# Properties predicted by machine learning for materials that may not exist

ML-r²SCAN gives Nb3Co2Ge3 (Cmcm) a ν of 0.281. ML-r2SCAN+rVV10 predicts that Bi$_4$MnTe$_7$ (C2/m, no. 12) has a ν of 0.257. ML-r²SCAN predicts that Rh$_2$Zn$_2$Ga (P4/mbm, no. 127) has a ν of 0.332. ML-r2SCAN+U gives SrZn$_3$V$_4$O$_{12}$ (P$\bar{1}$, no. 2) a ν of 0.287. ML-r²SCAN predicts that SrMgFe$_4$ (F$\bar{4}$3m, no. 216) has a ν of 0.295. ML-r²SCAN gives ZrAuZnIn (F$\bar{4}$3m, no. 216) a ν of 0.392. ML-r²SCAN gives CaMnCoB$_4$W$_{10}$C$_{10}$ (P$\bar{1}$, no. 2) a ν of 0.240. ML-r²SCAN gives Sc$_{15}$Ge$_4$MoC$_4$ (P$\bar{6}$, no. 174) a ν of 0.224. ML-r²SCAN gives La$_2$PtPdZn$_4$ (Amm2, no. 38) a ν of 0.363. ML-r²SCAN predicts that Mg$_5$Zr$_2$MnZnN$_8$ (Cmcm, no. 63) has a ν of 0.219. ML-r²SCAN predicts that Mg$_2$Cu$_4$Rh (Immm, no. 71) has a ν of 0.324. ML-r²SCAN predicts that Sc6Ge2GaTe3 (C2/m) has a ν of 0.264. ML-r²SCAN predicts that SrSc$_2$Mn$_3$Al$_3$ (Fmmm, no. 69) has a ν of 0.220. ML-r²SCAN gives Y5Sc4Ni (P4/mmm) a ν of 0.261. ML-r2SCAN+rVV10 gives CuMgNiCoSe$_4$ (Cmm2, no. 35) a ν of 0.357. ML-r²SCAN gives La$_2$C$_7$Ga (P$\bar{4}$m2, no. 115) a ν of 0.271.